Estimates, from a fitted model

# ML-estimated Young's modulus [GPa]; ML-estimated Debye temperature θ_D [K]
P63/mmc Ta0.9Mn2.1 = 250 375
iron ruthenium oxide (Fe2RuO4) = 160 470
Ti3Si0.53Ge0.47C2 = 320 733
Ti0.65Zr0.11V0.24C0.85O0.15 = 390 760
C2/m Ba6H2O3 = 28 156
manganese vanadium carbide (Mn0.3V0.7C) = 370 780
ErLiTeO = 75 248
Ti0.1683Zr0.0017Ta0.79V0.04C = 518 626